Mo2ZnO6 (I4/m, tetragonal), (310) face, from the bulk band edges by ML-r2SCAN => ionization potential 6.51 eV
Co2Te2O5Cl2 (P-4), (102) surface, from the bulk band edges by ML-HSE06 => ionization potential 7.38 eV
V2SiS4 (Fd-3m), (110) surface, from the bulk band edges by ML-r2SCAN => ionization potential 5.19 eV
Mg3N2 (Ia-3), (111) surface, from the bulk band edges by ML-HSE06 => ionization potential 4.10 eV
ScSe2 (C2/m, monoclinic), (20-1) face, from the bulk band edges by ML-HSE06 => ionization potential 5.77 eV
MnZnO3 (R-3, rhombohedral), (0001) face, from the bulk band edges by ML-HSE06 => ionization potential 7.23 eV
ZrCuCsSe2S (Cmcm, orthorhombic), (001) face, from the bulk band edges by ML-r2SCAN => ionization potential 3.86 eV
Ge2ZnSnS4 (Pmn21), (110) surface, from the bulk band edges by ML-HSE06 => ionization potential 5.37 eV